Surrogate-model predictions

diamond cubic Si [Fd-3m], complex of a Fe interstitial and As on a lattice site (Feᵢ–As_Si)
functional: ML-DFT-HSE06
binding energy of the complex for Fermi energy at mid-gap (> 0 is attractive): -0.17 eV

alpha-quartz SiO₂ [P3₂21], complex of a H interstitial and Be incorporated on the Si sublattice (Hᵢ–Be_Si)
functional: estimated DFT-HSE06
binding energy of the complex for (Be_Si–Hᵢ)× formed from Be_Si′ + Hᵢ• (> 0 is attractive): 2.51 eV